# Learned estimates of DFT results (not calculations)

ML-r²SCAN+rVV10 run on CsKTeCl6 [I-4m2] finished: lattice vibrational free energy at 100 K = 13.5 meV/atom
ML-r2SCAN run on Ca2GaIr4Si3 [P-4m2] finished: SOC-corrected cohesive energy = 5.55 eV per atom
ML-HSE06 run on B6Cl3F21Sc2(0001) surface [R-3m], from the bulk band edges finished: electron affinity = 4.09 eV
ML-r²SCAN+rVV10 run on Co3S4 [Fd-3m] finished: absolute DOS spin polarization at EF = 18.4 %
ML-r2SCAN run on CaAsO3 [R3] finished: maximum piezoelectric strain constant in shear = 36 pC/N
ML-r2SCAN run on Bi7GeO15PbY [R3m] finished: pressure derivative of the band gap = -33 meV/GPa
ML-HSE06 run on P2S6Zn2 [R-3] finished: refraction index = 2.44
ML-r²SCAN+rVV10 shifted to the HSE06 gap run on La3Rb3S2Te4 [P2_1] finished: n (E ∥ c, λ = 589 nm) = 2.52